Surrogate-model predictions

- fcc Cu(100) covered by hexagonal ScB₂(101̄1): surrogate r2SCAN+rVV10 work per unit area to separate the interface into two free surfaces 3.1 J m-2
- cubic PbSe(100) covered by orthorhombic InI(001): surrogate r2SCAN+rVV10 work per unit area to separate the interface into two free surfaces 0.34 J m-2
- orthorhombic Cu₂SnTe₃(121) covered by trigonal Ag₂F(011̄1): surrogate r2SCAN+rVV10 work per unit area to separate the interface into two free surfaces 0.9 J m-2
- P212121 KAs(001) on P42/mnm ZnF2(110): surrogate r2SCAN+rVV10 work per unit area to separate the interface into two free surfaces 0.75 J m-2
- Immm V3B4(001) on R-3m HgIn(01-12): surrogate r2SCAN+rVV10 work per unit area to separate the interface into two free surfaces 2.92 J m-2
- hexagonal Ti₂AlC(0001) covered by hexagonal Mg(101̄1): surrogate r2SCAN+rVV10 work per unit area to separate the interface into two free surfaces 2.58 J m-2
- tetragonal Bi₂O₂Se(101) covered by trigonal SnSe₂(0001): surrogate r2SCAN+rVV10 work per unit area to separate the interface into two free surfaces 0.35 J m-2
- Fm-3m Pd(100) on Pm-3m YbHg(100): surrogate r2SCAN+rVV10 work per unit area to separate the interface into two free surfaces 3.77 J m-2
- orthorhombic SnS(100) covered by cubic LuRh₂(111): surrogate r2SCAN+rVV10 (remark: this method failed a lab check: work of separation) work per unit area to separate the interface into two free surfaces 1.85 J m-2
- Cmce Ga(001) on Fd-3m Ge(111): surrogate r2SCAN+rVV10 (remark: this method failed a lab check: work of separation) work per unit area to separate the interface into two free surfaces 1.51 J m-2
- Pa-3 PdSb2(100) on Pm-3m YPd3(100): surrogate r2SCAN+rVV10 work per unit area to separate the interface into two free surfaces 2.56 J m-2
- hexagonal SrAg₅(101̄0) covered by orthorhombic HfSi₂(001): surrogate r2SCAN+rVV10 work per unit area to separate the interface into two free surfaces 1.85 J m-2
- I-4 Cu2ZnSnS4(100) on P4/nmm TmOI(001): surrogate r2SCAN+rVV10 work per unit area to separate the interface into two free surfaces 0.13 J m-2
- monoclinic Gd₃BiO₃(201̄) covered by orthorhombic Pd₃Te₂(021): surrogate r2SCAN+rVV10 (remark: this method failed a lab check: work of separation) work per unit area to separate the interface into two free surfaces 2.49 J m-2
- tetragonal HgCdTe₂(100) [zincblende (110)] covered by rhombohedral CaCN₂(011̄2): surrogate r2SCAN+rVV10 work per unit area to separate the interface into two free surfaces 0.35 J m-2
- Pm-3m HfRu(100) on Pnma PbCl2(100): surrogate r2SCAN+rVV10 (remark: this method failed a lab check: work of separation) work per unit area to separate the interface into two free surfaces 1.72 J m-2
- body-centered cubic W(111) covered by cubic LaMg(100): surrogate r2SCAN+rVV10 work per unit area to separate the interface into two free surfaces 3.23 J m-2
- hexagonal Pt₂Ge(101̄0) covered by hexagonal Nb₃Se₄(101̄0): surrogate r2SCAN+rVV10 work per unit area to separate the interface into two free surfaces 1.68 J m-2
- rock-salt ThGe(100) covered by hexagonal Ta₃AlC₂(0001): surrogate r2SCAN+rVV10 work per unit area to separate the interface into two free surfaces 3.24 J m-2
- cubic BP(100) covered by cubic Ge(100): surrogate r2SCAN+rVV10 work per unit area to separate the interface into two free surfaces 2.15 J m-2
- Fm-3m Cu(111) on P212121 GeF2(011): surrogate r2SCAN+rVV10 (remark: this method failed a lab check: work of separation) work per unit area to separate the interface into two free surfaces 0.57 J m-2
- Im-3m Li(110) on P6/mmm VB2(10-12): surrogate r2SCAN+rVV10 work per unit area to separate the interface into two free surfaces 2.76 J m-2
- Im-3m Cr(100) on P63/mmc BaAgP(10-12): surrogate r2SCAN+rVV10 (remark: this method failed a lab check: work of separation) work per unit area to separate the interface into two free surfaces 1.55 J m-2
- orthorhombic Pd₇Se₄(110) covered by orthorhombic IrSi(101): surrogate r2SCAN+rVV10 work per unit area to separate the interface into two free surfaces 2.56 J m-2
- D0a Cu₃Al(100) covered by tetragonal TiAl(101): surrogate r2SCAN+rVV10 work per unit area to separate the interface into two free surfaces 3.25 J m-2
- I4/mcm Ni2B(101) on P6/mmm NdGa2(10-11): surrogate r2SCAN+rVV10 work per unit area to separate the interface into two free surfaces 3.26 J m-2
- P63/mmc Zr(0001) on Fm-3m Al(100): surrogate r2SCAN+rVV10 work per unit area to separate the interface into two free surfaces 3.56 J m-2
- cubic Si(110) covered by tetragonal LaOBr(001): surrogate r2SCAN+rVV10 work per unit area to separate the interface into two free surfaces 0.24 J m-2
- Cmcm ScGe(001) on Cmcm ZrSi2(001): surrogate r2SCAN+rVV10 work per unit area to separate the interface into two free surfaces 2.03 J m-2
- Fm-3m Ir2P(111) on P2/c YTaO4(010): surrogate r2SCAN+rVV10 (remark: this method failed a lab check: work of separation) work per unit area to separate the interface into two free surfaces 0.92 J m-2
- cubic ZnAl₂O₄(111) covered by monoclinic AlGa₃N₄(010) [wurtzite (11-20)]: surrogate r2SCAN+rVV10 work per unit area to separate the interface into two free surfaces 2.32 J m-2
- hexagonal SrP(101̄0) covered by hexagonal PtSb(101̄0): surrogate r2SCAN+rVV10 (remark: this method failed a lab check: work of separation) work per unit area to separate the interface into two free surfaces 1.23 J m-2